Machine-learning estimates, not calculations

hexagonal VB2(10-12)/spinel ZnCr2O4(100) by surrogate r²SCAN+rVV10 (remark: this method failed a lab check: work of separation) => work of separation 3.69 J/m²